Learned estimates of DFT results for real and hypothetical materials.

a-Al₂O₃ with a crystalline TiTaTc₂ overlayer, with 2 interfacial O atoms per nm² / ML-r2SCAN (remark: a learned potential made the glass) / ideal work of separation with unrelaxed surfaces: 2.7 J/m^2
a-ZrO₂ with a Cd₃Mo overlayer / ML-r2SCAN (remark: a learned potential made the glass) / ideal work of separation with unrelaxed surfaces: 0.7 J/m^2
a-SiO₂ with a Cu₃Os overlayer / ML-r2SCAN (remark: a learned potential made the glass) / ideal work of separation with unrelaxed surfaces: 0.5 J/m^2
a-SiO₂ with a Bi₃Cu overlayer / ML-r2SCAN (remark: a learned potential made the glass) / ideal work of separation with unrelaxed surfaces: 0.0 J/m^2
largely disordered Al on amorphous ZrO2 / ML-r2SCAN (remark: a learned potential made the glass) / ideal work of separation with unrelaxed surfaces: 2.3 J/m^2
a-HfO₂ with a Sr₃Tl overlayer / ML-r2SCAN (remark: a learned potential made the glass) / ideal work of separation with unrelaxed surfaces: 2.5 J/m^2
a-Al₂O₃ with a crystalline Co₃YN₄ overlayer, with 7 interfacial O atoms per nm² / ML-r2SCAN (remark: a learned potential made the glass) / ideal work of separation with unrelaxed surfaces: 2.7 J/m^2
a-ZrO₂ with a Lu₃Au overlayer, with 4.5 interfacial O atoms per nm² / ML-r2SCAN (remark: a learned potential made the glass) / ideal work of separation with unrelaxed surfaces: 4.8 J/m^2
Sn3Be on amorphous SiO2 / ML-r2SCAN (remark: a learned potential made the glass) / ideal work of separation with unrelaxed surfaces: 0.2 J/m^2
crystalline Mo3WN4 on amorphous HfSiO4 / ML-r2SCAN (remark: a learned potential made the glass) / ideal work of separation with unrelaxed surfaces: 1.3 J/m^2
a-HfO₂ with a Fe₃Cu overlayer / ML-r2SCAN (remark: a learned potential made the glass) / ideal work of separation with unrelaxed surfaces: 1.7 J/m^2
AgZr on amorphous SiO2 / ML-r2SCAN (remark: a learned potential made the glass) / ideal work of separation with unrelaxed surfaces: 0.8 J/m^2
a-SiO₂ with a RuW overlayer / ML-r2SCAN (remark: a learned potential made the glass) / ideal work of separation with unrelaxed surfaces: 1.2 J/m^2
Os3C on amorphous HfO2 / ML-r2SCAN (remark: a learned potential made the glass) / ideal work of separation with unrelaxed surfaces: 2.1 J/m^2
a-Al₂O₃ with a BaOs overlayer / ML-r2SCAN (remark: a learned potential made the glass) / ideal work of separation with unrelaxed surfaces: 1.8 J/m^2
a-ZrO₂ with an OsZr overlayer / ML-r2SCAN (remark: a learned potential made the glass) / ideal work of separation with unrelaxed surfaces: 3.8 J/m^2
crystalline Ti3HfN4 on amorphous HfO2 / ML-r2SCAN (remark: a learned potential made the glass) / ideal work of separation with unrelaxed surfaces: 2.0 J/m^2
a-HfO₂ with a Lu₃Cr overlayer / ML-r2SCAN (remark: a learned potential made the glass) / ideal work of separation with unrelaxed surfaces: 4.0 J/m^2
a-HfSiO₄ with a crystalline RuW overlayer, with 4.5 interfacial O atoms per nm² / ML-r2SCAN (remark: a learned potential made the glass) / ideal work of separation with unrelaxed surfaces: 1.5 J/m^2
a-SiO₂ with a crystalline Zr₃NbC₄ overlayer / ML-r2SCAN (remark: a learned potential made the glass) / ideal work of separation with unrelaxed surfaces: 1.0 J/m^2
a-HfO₂ with a Bi₃Re overlayer, with 7 interfacial O atoms per nm² / ML-r2SCAN (remark: a learned potential made the glass) / ideal work of separation with unrelaxed surfaces: 2.0 J/m^2
a-Al₂O₃ with a crystalline Mo₃TaC₄ overlayer / ML-r2SCAN (remark: a learned potential made the glass) / ideal work of separation with unrelaxed surfaces: 1.0 J/m^2
a-ZrO₂ with a Be₃W overlayer / ML-r2SCAN (remark: a learned potential made the glass) / ideal work of separation with unrelaxed surfaces: 3.4 J/m^2
a-Al₂O₃ with a NbSr overlayer, with 2 interfacial O atoms per nm² / ML-r2SCAN (remark: a learned potential made the glass) / ideal work of separation with unrelaxed surfaces: 2.5 J/m^2